Surrogate-model predictions (not calculations):

With ML-r2SCAN+rVV10, we obtain for ScCl3 (Cmcm) (at 300 K) a lattice thermal conductivity without isotope scattering of 3.6 W m⁻¹ K⁻¹. Calculations on an oxygen monovacancy in BaLa2Y2O7 (P42/mnm, tetragonal) with ML-DD-RSH-CAM (remark: further charges may be stable) yield a (+/0) thermodynamic transition level above the valence band edge of 5.08 eV. Calculations on BiAlxSc1−xO3 (x = 0.75)/AgNbO3, coherently strained to (001)-oriented LaAlO3 with an ML model of a dielectric-dependent hybrid + spin-orbit coupling (remark: this method failed a lab check) yield a VBO (BiAl0.75Sc0.25O3 − AgNbO3) of -0.11 eV. With ML-r²SCAN, we obtain for a dilute Si solute in Mn (P4132) a dissolution energy from the elemental solute of -0.84 eV. With ML-r2SCAN+rVV10, we obtain for rhombohedral TiNb3O6(10-11) with a TaN(10-10) [P-62m] overlayer (remark: this method failed a lab check) a work of separation of 2.66 J/m^2. Calculations on Ba3Mg4Ag2 (C2/m, monoclinic) with ML-r²SCAN yield a predicted energy band gap of 0.00 eV. With ML-r2SCAN+rVV10, we obtain for a (101) slab of FrCuS4 (P212121, orthorhombic) (from the bulk band edges) a VBM depth below vacuum of 4.12 eV. Calculations on Fr2KGa9 (I-4m2) (temperature: 300) with ML-r²SCAN yield a direction-averaged phonon thermal conductivity of the isotopically pure crystal at 300 K from the Boltzmann transport equation with r2SCAN of 0.98 W m⁻¹ K⁻¹. With ML-r2SCAN+rVV10 with HSE06 band edges, we obtain for Cr(110) deposited on Al2SiO5(001) an E_c − E_F at the interface of 3.20 eV. Calculations on K2FeAlRu4O12 (C2) with ML-r2SCAN+U (remark: without LO-TO splitting) yield a highest phonon wavenumber at q = 0 (without LO–TO splitting) of 717 cm⁻¹. With ML-r2SCAN+rVV10 with HSE06 band edges, we obtain for InSe(0001) [P63/mmc] covered by cubic YSb(100) (remark: this method failed a lab check) an E_c − E_F at the interface of -0.28 eV. With ML-r²SCAN, we obtain for a (210) slab of PrAl2Ru (Pnma, orthorhombic) a work function Φ of 3.70 eV. Calculations on Zn(0001) deposited on BaO-terminated BaSnO3(001) with ML-r2SCAN+rVV10 with HSE06 band edges yield an E_c − E_F at the interface of -0.26 eV. With ML-RPBE, we obtain for a (10-10) slab of Nd4O5Se (P-3m1, trigonal) an adsorption energy of atomic carbon at the GGA-RPBE level of 4.24 eV. Calculations on Li4Pt9H27 (P4/mmm) with ML-r²SCAN yield a plasma frequency of 4.31 eV. With ML-r²SCAN, we obtain for a (121) slab of Ca2Ir3 (P4/m, tetragonal) a work function Φ of 3.50 eV. With ML-r²SCAN, we obtain for a (110) slab of MnIrZnGa (F-43m, cubic) a work function Φ of 4.67 eV. With ML-r2SCAN+U, we obtain for a (001) slab of CdTa2O6 (P42/mnm, tetragonal) (from the bulk band edges) a VBM depth below vacuum of 6.17 eV. Calculations on the (0001) surface of Ti3H5AuSe5 (P-3m1) with ML-r2SCAN+rVV10 yield a surface energy σ of 0.16 J/m^2. Calculations on Rb3Tl3PbCl8 (P21) with ML-r2SCAN+rVV10 yield an electron effective mass m* of 0.85 m_0. Calculations on InRhBiO6 (Pmmn) with ML-r²SCAN yield a predicted energy band gap of 0.00 eV. Calculations on PbHfO4 (I41/a, tetragonal) with ML-DD-r2SCANH with spin-orbit coupling yield a predicted energy band gap of 3.16 eV. Calculations on AgMnF3 (C2/m) with ML-r2SCAN+U+rVV10 yield an electron effective mass m* of 0.51 m_0. With ML-HSE, we obtain for Li2ZnH4 (Pnma, orthorhombic) a predicted energy band gap of 4.94 eV. Calculations on Ba2AlF7 (Pnma, orthorhombic) with ML-r²SCAN (remark: without LO-TO splitting) yield a highest phonon wavenumber at q = 0 (without LO–TO splitting) of 666 cm⁻¹. Calculations on Sn and Si on each other's sites in Ti4SnSi7 (I212121) (charge: 0) with ML-r²SCAN yield a formation energy of a close antisite pair of 0.14 eV. Calculations on Al2Se3(01-12) [R-3c] with a cubic RbBr(110) overlayer with ML-r2SCAN+rVV10 with HSE06 band edges yield a VBO (RbBr − Al2Se3) of -1.71 eV. Calculations on Si4H3BF2NaPO4 (Pnma, orthorhombic) with ML-r2SCAN+rVV10 yield an effective mass of holes of 1.96 m_0. Calculations on Mg2RhPd9 (P4/mmm) with ML-r2SCAN, quasi-harmonic to first order yield a r²SCAN orientation-averaged coefficient of linear thermal expansion at 300 K of 12.7 ppm/K. With ML-r²SCAN, we obtain for Mg3GeAs2S2 (P-4m2, tetragonal) a formation energy per atom of -0.96 eV atom⁻¹. With ML-HSE, we obtain for the (111) surface of KZrPS5 (C2/m) (from the bulk band edges) a VBM depth below vacuum of 6.22 eV. Calculations on Ga and Sn on each other's sites in GaSnAs3 (R-3, rhombohedral) (charge: 0) with ML-r2SCAN+rVV10 yield a formation energy of a close antisite pair of 0.31 eV.